{"compound": "Ag2Se3Si", "space_group": "Cmc21, #36", "method": "ML-r2SCAN+rVV10", "average electron effective mass [mₑ]": 0.159}
{"compound": "CuLi2Sb2Zn", "space_group": "F-43m, #216", "method": "ML-r2SCAN", "bulk modulus B [GPa]": 56}